Machine-learning estimates, not calculations

[surrogate HSE06] cubic ZnTe, N occupying one Te site adjacent to Ti substituting for Zn: energy released by the reaction N_Te(-1) + Ti_Zn(+1) → N_Te–Ti_Zn(0) = 0.7 eV
[surrogate HSE06] monoclinic HfO2, interstitial N next to interstitial N (remark: shallow levels aren't counted): location of ε(0/-2) above the valence band edge = 3.18 eV